Machine-learning estimates, not calculations

monoclinic HfO2, O vacancy paired with a Cu interstitial by ML-estimated HSE06 (remark: shallow levels aren't counted) -> transition level above valence band (+4/+3) 1.53 eV